Values estimated by a neural network for possibly hypothetical materials (not simulated directly):

Formula & Space group & Case & Method & Remark & Result \\
\hline
a-Te$_{0.52}$Ga$_{0.3}$S$_{0.18}$ & - & - & ML-r2SCAN with HSE06's shift & a learned potential made the glass; this method failed a lab check & predicted optical band gap (Tauc) 0.82 eV \\
a-Hf$_{0.93}$Zr$_{0.05}$Ba$_{0.02}$O$_{1.98}$ & - & - & ML-r2SCAN+rVV10 & a learned potential made the glass & ΔE$_f$ -3.73 eV atom⁻¹ \\
rhombohedral AlGeB$_4$S$_3$ & R$\bar{3}$m & - & ML-HSE06 with spin-orbit coupling & - & predicted band-gap energy 1.75 eV \\
amorphous Sc1O1.29N0.14 on In2AsP & - & - & ML-r2SCAN with hybrid band edges & a learned potential made the glass; this method failed a lab check & conduction band offset of Sc$_1$O$_{1.29}$N$_{0.14}$ with respect to In$_2$AsP 2.75 eV \\
rhombohedral Sb$_6$TeO$_{12}$ & R$\bar{3}$ & (10$\bar{1}$1) slab, from the bulk band edges & ML-DFT-r2SCAN & - & ionization potential (IP) 6.04 eV \\
I4/mmm Ca4Bi2O(001) on F-43m InP(110) & - & - & ML-r2SCAN+rVV10 with HSE06 band edges & - & valence band offset of Ca$_4$Bi$_2$O with respect to InP 1.23 eV \\
Sr3Zn3Si6Rh4 & P4mm & - & ML-DFT-r2SCAN & - & shear modulus 46.1 GPa \\
orthorhombic Ca$_4$Fe$_5$Ge$_2$Pt$_5$ & Pbam & - & ML-DFT-r2SCAN & - & incompressibility 105 GPa \\
rhombohedral NiHf$_3$S$_6$ & R$\bar{3}$ & neutral S monovacancy, in the sulfur-rich limit & ML-DFT-r2SCAN & - & formation energy 3.82 eV \\
film of Pd(111) on HfSi$_2$(111) (C49 type) & - & - & ML-r2SCAN+rVV10 & this method failed a lab check & interface separation energy 4.20 J m⁻² \\
orthorhombic SiNi$_5$ & Cmmm & (131) slab & ML-RPBE & - & RPBE adsorption energy of S -1.61 eV \\
VMnGa5 & Cmmm & - & ML-OFR2 & - & formation energy per atom -0.18 eV atom⁻¹ \\
PdCoO$_2$(01$\bar{1}$2) (R$\bar{3}$m) on LaAlO$_3$(110) (Pm$\bar{3}$m) & - & - & ML-r2SCAN+rVV10 with HSE06 band edges & this method failed a lab check & electron barrier height 1.74 eV \\
amorphous Nb0.9Tb0.1O2.4 on 4H-SiC & - & - & ML-r2SCAN with hybrid band edges & a learned potential made the glass; this method failed a lab check; 4f levels left out & conduction band offset of Nb$_{0.9}$Tb$_{0.1}$O$_{2.4}$ with respect to 4H-SiC -0.20 eV \\
rhombohedral LaPaTe$_4$ & R$\bar{3}$m & (10$\bar{1}$0) slab & ML-r2SCAN+rVV10 & - & ionization potential (IP) 5.19 eV \\
rhombohedral YAlO$_2$ & R$\bar{3}$m & - & ML-DFT-HSE06 & - & formation energy per atom -2.81 eV atom⁻¹ \\
β-Ga$_2$O$_3$($\bar{2}$01)/Sc$_5$Si$_3$ interface & - & - & ML-r2SCAN with HSE06 band edges & this method failed a lab check & electron barrier height -0.27 eV \\
single-layer α-In$_2$Se$_3$ (tetrahedral In down)/Re(0001) & - & - & ML-r2SCAN+rVV10 with HSE06 band edges & this method failed a lab check & electron barrier height 0.14 eV \\
ScTiNi & Pnma & - & ML-DFT-r2SCAN & without LO-TO splitting & highest-frequency Γ mode without LO–TO splitting 284 1/cm \\
NbRu(101) (P4/mmm) on top of Bi$_2$O$_2$Se(112) (I4/mmm) & - & - & ML-r2SCAN+rVV10 & this method failed a lab check & work of separation per unit area 2.53 J m⁻² \\
monoclinic C$_{14}$H$_{16}$Ag$_2$F$_6$N$_6$O$_8$S$_2$ & C2/m & (001) slab, from the bulk band edges & ML-DFT-HSE06 & - & ionization potential (IP) 6.17 eV \\
single-layer GeSe/WSi$_2$(110) & - & - & ML-r2SCAN+rVV10 & - & unrelaxed W$_{sep}$ 1.59 J m⁻² \\
hexagonal La & P6$_3$/mmc & dilute-limit Ba incorporation & ML-DFT-r2SCAN & - & solution enthalpy referenced to the pure solute element 0.49 eV \\
Ruddlesden-Popper K$_3$Mn$_2$F$_7$ & - & - & ML-r2SCAN+U & without LO-TO splitting & highest-frequency Γ mode without LO–TO splitting 439 1/cm \\
film of Ta(110) on HfSiO$_4$(101) (zircon type) & - & - & ML-r2SCAN+rVV10 with HSE06 band edges & - & electron barrier height 2.74 eV \\
orthorhombic Al$_{13}$Fe$_{21}$Co$_{14}$Ge & Pmma & (011) slab & ML-DFT-r2SCAN & - & ΔE_O* (r2SCAN) -1.30 eV \\
CsZnAlF6 & Imma & - & ML-DFT-HSE06 & - & predicted band-gap energy 7.43 eV \\
monoclinic CaHgSb & C2/m & - & ML-r2SCAN+rVV10 & - & incompressibility 41.8 GPa \\
RuMoS4 & P-3m1 & Ca on Ru's site, in the growth that favours it most & ML-r2SCAN+rVV10 with HSE06 band edges & further charges may be stable & formation energy with the Fermi level at midgap 3.31 eV \\
single-layer GaTe/Pb(100) & - & - & ML-r2SCAN+rVV10 & - & unrelaxed W$_{sep}$ 0.28 J m⁻² \\
Ruddlesden–Popper Sr$_3$Ru$_2$O$_7$ & Ccce & O vacancy ($\mathrm{V_{O}}$) diffusion, path: the easiest & ML-r2SCAN on a learned potential's paths & - & migration barrier 1.72 eV \\
β-Ga$_2$O$_3$(100)/Cu$_2$Sb interface & - & - & ML-DFT-r2SCAN & - & γ$_{int}$ 1.27 J m⁻² \\